| Compound | Space group | Functional | Mean linear thermal expansion at 300 K by r2SCAN [10⁻⁶/K] |
|---|---|---|---|
| Sc3RhS6 | C2/c | ML-r²SCAN, quasi-harmonic to first order | 9.8 |
| LaB2C8N8 | Cmmm | ML-r²SCAN, quasi-harmonic to first order | 7.5 |